Predictions of a model fitted to DFT for real and hypothetical materials (not calculations):

When the (210) surface of CdSbAt (space group P21/m) (from the bulk band edges) is calculated with ML-HSE06, the ionization energy is 5.14 eV.
We ran ML-HSE06 on the KNa<sub>4</sub>SbO<sub>5</sub>(20-1) surface (space group C2/m, no. 12) (from the bulk band edges) and found that its ionization energy is 4.17 eV.
We ran ML-HSE06 on the (110) surface of C9H7BrCuV3O2 (space group P-1) (from the bulk band edges) and found that its ionization energy is 5.57 eV.
When the BaO<sub>2</sub>(210) surface (space group Pa-3, no. 205) (from the bulk band edges) is calculated with ML-HSE06, the ionization energy is 4.35 eV.